Estimated by a model fitted to DFT

film of ThNi2 (10-10) (P6/mmm) on MnSb (10-10) (P6_3/mmc) | surrogate r2SCAN+rVV10 | work of separation per unit area 3 J/m²
Pm-3m TbZn(100) on Pnnm In4Se3(100) | surrogate r2SCAN+rVV10 (remark: this method failed a lab check: work of separation) | work of separation per unit area 2.72 J/m²
P63/mmc Zr(0001) on P63/mmc K3P(0001) | surrogate r2SCAN+rVV10 (remark: this method failed a lab check: work of separation) | work of separation per unit area 0.79 J/m²
film of Pd (111) (Fm-3m) on AlAs (111)B (F-43m) | surrogate r2SCAN+rVV10 (remark: this method failed a lab check: work of separation) | work of separation per unit area 2.86 J/m²
film of V3B4 (112) (Immm) on NbB (001) (Cmcm) | surrogate r2SCAN+rVV10 | work of separation per unit area 4.28 J/m²
P63/mmc Ti2AlC(0001) on I41/amd YSi2(001) | surrogate r2SCAN+rVV10 | work of separation per unit area 3.71 J/m²
film of HfO2 (001) (P4_2/nmc) on GaP (100) (F-43m) | surrogate r2SCAN+rVV10 | work of separation per unit area 0.53 J/m²
film of CdTe (110) (F-43m) on HgCdO2 (010) (C2/m) | surrogate r2SCAN+rVV10 | work of separation per unit area 0.66 J/m²
Pm-3m HoTl(111) on 6H SiC(0001)A | surrogate r2SCAN+rVV10 (remark: this method failed a lab check: work of separation) | work of separation per unit area 3.54 J/m²
Pb (111) bonded to rock salt-type KBr (001) | surrogate r2SCAN+rVV10 (remark: this method failed a lab check: a work of adhesion's change between two substrates) | interface separation energy 0.27 J/m²
film of NbAs (001) (I4_1md) on PtSi (100) (Pnma) | surrogate r2SCAN+rVV10 | work of separation per unit area 3.61 J/m²
P63/mmc Nb4AlC3(0001) on Fd-3m LaMg2(111) | surrogate r2SCAN+rVV10 | work of separation per unit area 3.03 J/m²
Pnma BaI2(001) on R-3m Ba3Nb2O8(0001) | surrogate r2SCAN+rVV10 | work of separation per unit area 0.57 J/m²
film of ZrSe3 (001) (P2_1/m) on Cu2ZnSnS4 (001) (I-4) | surrogate r2SCAN+rVV10 | work of separation per unit area 0.4 J/m²
film of Au (110) (Fm-3m) on SrHCl (001) (P4/nmm) | surrogate r2SCAN+rVV10 (remark: this method failed a lab check: work of separation) | work of separation per unit area 0.48 J/m²
Fm-3m K2SiF6(110) on R-3m RbTmO2(10-11) | surrogate r2SCAN+rVV10 | work of separation per unit area 0.34 J/m²
film of Zr (10-11) (P6_3/mmc) on MgB9N (10-11) (R-3m) | surrogate r2SCAN+rVV10 (remark: this method failed a lab check: work of separation) | work of separation per unit area 4.46 J/m²
film of NiSb (10-10) (P6_3/mmc) on Ba4Sb2O (101) (I4/mmm) | surrogate r2SCAN+rVV10 (remark: this method failed a lab check: work of separation) | work of separation per unit area 0.98 J/m²
I41md NbAs(101) on Fm-3m ZrN(100) | surrogate r2SCAN+rVV10 | work of separation per unit area 2.01 J/m²
film of SrPd2 (111) (Fd-3m) on CaMg2N2 (0001) (P-3m1) | surrogate r2SCAN+rVV10 (remark: this method failed a lab check: work of separation) | work of separation per unit area 1.13 J/m²
film of PdGe (011) (Pnma) on La2O3 (01-11) (P-3m1) | surrogate r2SCAN+rVV10 (remark: this method failed a lab check: work of separation) | work of separation per unit area 1.04 J/m²
film of Ga2O3 (0001) (R-3c) on Pb2ZrTiO6 (110) (I4mm) [perovskite (100)] | surrogate r2SCAN+rVV10 | work of separation per unit area 1.93 J/m²
film of TaN (11-20) (P-6m2) on SrCO3 (001) (Pnma) | surrogate r2SCAN+rVV10 (remark: this method failed a lab check: work of separation) | work of separation per unit area 1.73 J/m²
film of YSi2 (10-10) (P6/mmm) on SrUO4 (01-12) (R-3m) | surrogate r2SCAN+rVV10 (remark: this method failed a lab check: work of separation) | work of separation per unit area 1.19 J/m²
Zn (0001) bonded to rock salt-type TaC (001) | surrogate r2SCAN+rVV10 (remark: this method has passed no lab check, and failed one on pairs that react) | interface separation energy 1.44 J/m²
film of IrGe4 (0001) (P3_121) on Nb2GaC (0001) (P6_3/mmc) | surrogate r2SCAN+rVV10 | work of separation per unit area 4.23 J/m²
film of Co2MnGe (100) (Fm-3m) on Cr3Si (100) (Pm-3n) | surrogate r2SCAN+rVV10 | work of separation per unit area 4.9 J/m²
film of Pd2Si (11-21) (P-62m) on ThSe (100) (Fm-3m) | surrogate r2SCAN+rVV10 | work of separation per unit area 2.03 J/m²
film of Cu2SnTe3 (010) (Imm2) on PbTiO3 (100) (P4mm) | surrogate r2SCAN+rVV10 (remark: this method failed a lab check: work of separation) | work of separation per unit area 0.37 J/m²
film of TiTe2 (0001) (P-3m1) on TiSb2 (112) (I4/mcm) | surrogate r2SCAN+rVV10 | work of separation per unit area 0.48 J/m²
film of TiSi2 (010) (Fddd) on BaZnF4 (010) (Cmc2_1) | surrogate r2SCAN+rVV10 (remark: this method failed a lab check: work of separation) | work of separation per unit area 0.7 J/m²
film of LaZn (100) (Pm-3m) on NbGa3 (112) (I4/mmm) | surrogate r2SCAN+rVV10 | work of separation per unit area 2.51 J/m²